{"compound": "a-Si-Mg-O (cation ratio Si:Mg = 79:21)", "method": "ML-r2SCAN+rVV10", "remark": "a learned potential made the glass", "E_form [eV atom⁻¹]": -2.96}
{"compound": "amorphous Ge41Sb17S42", "method": "ML-r2SCAN+rVV10", "remark": "a learned potential made the glass", "E_form [eV atom⁻¹]": -0.10}
{"compound": "Ni-B-Al amorphous alloy (25 at.% B and 8 at.% Al, balance Ni)", "method": "ML-r²SCAN", "remark": "a learned potential made the glass", "E_form [eV atom⁻¹]": -0.21}
{"compound": "Co-Fe-Ge amorphous alloy (22 at.% Fe and 11 at.% Ge, balance Co)", "method": "ML-r²SCAN", "remark": "a learned potential made the glass", "E_form [eV atom⁻¹]": 0.05}
{"compound": "amorphous In77Zn12Ge11 oxide", "method": "ML-r2SCAN+rVV10", "remark": "a learned potential made the glass", "E_form [eV atom⁻¹]": -1.75}
{"compound": "a-Si33.7Zr5.4Sr2.5O13.4N44.9", "method": "ML-r2SCAN+rVV10", "remark": "a learned potential made the glass", "E_form [eV atom⁻¹]": -1.58}
{"compound": "amorphous As38Ge33Se29", "method": "ML-r2SCAN+rVV10", "remark": "a learned potential made the glass", "E_form [eV atom⁻¹]": -0.02}
{"compound": "amorphous Si62K38 oxide", "method": "ML-r2SCAN+rVV10", "remark": "a learned potential made the glass", "E_form [eV atom⁻¹]": -2.81}
{"compound": "Fe-Ta-B-Ge amorphous alloy (16 at.% Ta, 13 at.% B and 13 at.% Ge, balance Fe)", "method": "ML-r²SCAN", "remark": "a learned potential made the glass", "E_form [eV atom⁻¹]": 0.02}
{"compound": "amorphous hafnium silicon barium oxide (Hf0.61Si0.2Ba0.19O1.81)", "method": "ML-r2SCAN+rVV10", "remark": "a learned potential made the glass", "E_form [eV atom⁻¹]": -3.52}
{"compound": "amorphous Ag63Al37 oxide", "method": "ML-r2SCAN+rVV10", "remark": "a learned potential made the glass", "E_form [eV atom⁻¹]": -1.76}
{"compound": "a-As-Se-Hf (44 at.% Se and 11 at.% Hf, balance As)", "method": "ML-r2SCAN+rVV10", "remark": "a learned potential made the glass", "E_form [eV atom⁻¹]": -0.29}
{"compound": "amorphous Fe82P18", "method": "ML-r²SCAN", "remark": "a learned potential made the glass", "E_form [eV atom⁻¹]": -0.08}
{"compound": "amorphous Hf34Zr29La26Ni11 oxide", "method": "ML-r2SCAN+rVV10", "remark": "a learned potential made the glass", "E_form [eV atom⁻¹]": -3.60}
{"compound": "a-Si0.709C0.291:H (14 at.% H, 2.087 g/cm3)", "method": "ML-r2SCAN+rVV10", "remark": "a learned potential made the glass", "E_form [eV atom⁻¹]": 0.26}
{"compound": "a-(Ge0.62Te0.32Zr0.06)O2", "method": "ML-r2SCAN+rVV10", "remark": "a learned potential made the glass", "E_form [eV atom⁻¹]": -1.62}
{"compound": "a-(Sn0.61Te0.2Zr0.19)O2", "method": "ML-r2SCAN+rVV10", "remark": "a learned potential made the glass", "E_form [eV atom⁻¹]": -2.02}
{"compound": "a-Sc39.5K9.3O26.1N25.1", "method": "ML-r2SCAN+rVV10", "remark": "a learned potential made the glass", "E_form [eV atom⁻¹]": -2.51}
{"compound": "a-Se-Sb-Si-Ge (26 at.% Sb, 23 at.% Si and 20 at.% Ge, balance Se)", "method": "ML-r2SCAN+rVV10", "remark": "a learned potential made the glass", "E_form [eV atom⁻¹]": -0.04}
{"compound": "a-Zn-La-O (cation ratio Zn:La = 92:8)", "method": "ML-r2SCAN+rVV10", "remark": "a learned potential made the glass", "E_form [eV atom⁻¹]": -1.73}
{"compound": "Ni-B amorphous alloy (33 at.% B, balance Ni)", "method": "ML-r²SCAN", "remark": "a learned potential made the glass", "E_form [eV atom⁻¹]": -0.16}
{"compound": "amorphous Sn63Mg37 oxide", "method": "ML-r2SCAN+rVV10", "remark": "a learned potential made the glass", "E_form [eV atom⁻¹]": -2.10}
{"compound": "a-B-N-Nb-H (33 at.% N, 16 at.% Nb and 10 at.% H, balance B, 1.953 g/cm3)", "method": "ML-r2SCAN+rVV10", "remark": "a learned potential made the glass", "E_form [eV atom⁻¹]": -0.69}
{"compound": "amorphous silicon titanium zinc oxide (Si0.44Ti0.37Zn0.19O1.81)", "method": "ML-r2SCAN+rVV10", "remark": "a learned potential made the glass", "E_form [eV atom⁻¹]": -2.88}